These calculated values have been blurred a little, so none is exact

At the approximate HSE06 level, a single La atom replacing Al in the first coordination shell of the C-on-Al substitution in α-Al2O3 shows a transition level for +2/+1 relative to the VBM of 1.6 eV. According to approximate HSE06, the Y_Hf-H_i complex in HfZrO4 [Pc] (an ordered alloy) has a (+1/0) level measured from the valence band maximum of 0.53 eV. According to approximate HSE06, the nearest-neighbour pair of one Ta atom in place of a host Hf atom and substitutional Sc on the Hf site in ferroelectric orthorhombic HfO2 (remark: some electrons of Sc_Hf–Ta_Hf(-6) may be the host's own; Sc_Hf–Ta_Hf(-6) may not be converged; some electrons of Sc_Hf–Ta_Hf(-8) may be the host's own; Sc_Hf–Ta_Hf(-8) may not be converged) has a -6/-8 ionization level above the VBM of 5.84 eV.